Estimates, from a fitted model

For each compound: ML-estimated mean atomic volume [Å³]; ML-estimated enthalpy of formation from the elements [eV/atom]; ML-estimated isotropic shear modulus [GPa]
K2HC5O4 = 13.6, -0.9, 9.7
H11LiMn4O16 = 9.1, -1.3, 23.4
Na2Mo2O7 (sodium dimolybdate) (P-1) = 14.0, -2.1, 23.0
CePd2In2 = 22, -0.74, 26.2
KNaBaTe4O10 = 17.6, -1.7, 18.5
InTe0.44Se0.56 = 30, -0.48, 14.5
Mn3CAu (Pm-3m) = 13.0, -0.15, 75
Er0.95Mg0.05Mn2Ge2 = 17.2, -0.52, 54
FH3Sr2 (P-3m1) = 15.2, -1.5, 30.2
Ni0.95Pt0.05PSe3 = 21, -0.30, 20.0
Hf2B6Co21 = 10.2, -0.29, 94
Tl3Re2Cl10O = 27, -1.0, 8.0
Cs4Se5O17 = 19.5, -1.2, 8.4
H5RuC6I2Br2 = 17.8, -0.06, 6.1
CuH8Cl2O12 = 9.8, -0.61, 12.3
Sm3MoO7 (P2_12_12_1) = 13.7, -3.3, 62